Estimates, from a fitted model

# ML-estimated energy gap [eV]
Rb₄MnBr₅.₅I₀.₅ = 4.71
TmCuSe₂ (space group Pnma, No. 62) = 1.91
Zn₁.₂₅Co₁.₇₅O₄ = 1.79
GaAsSeSn = 0.74
Pb₀.₉₉Ca₀.₀₁TiO₃ = 3.62
GdN₀.₈P₀.₂ = 0.87
KBrO₂ = 2.99
SrHI₀.₁Cl₀.₉ (space group P4/nmm, No. 129) = 4.68
KZnSiO₃F = 6.32
CdSe0.1S0.9 = 2.27
Rb₂La₂Ti₂.₇Sn₀.₃O₁₀ = 3.56
BAs0.62P0.38O4 = 6.36
BaLa₂CdO₅ = 4.05
Sn₀.₄₅Ge₀.₅₅Se = 0.95
SnAu₂O₃F₂ = 1.77
BaDy₂S₄ = 2.81
Rb2NaScI6 = 2.83
Gd4SbInS9 = 2.11
Mg₀.₁₅Zn₀.₈₅Se = 2.85
K₂ZnBi₂Se₅ = 1.25
Ga₅HO₈ = 4.76
SrPb0.95Mg0.05O3 = 1.85
Ga₂SiO₅ = 6.54
NaLiSe (space group P4/nmm, No. 129) = 3.39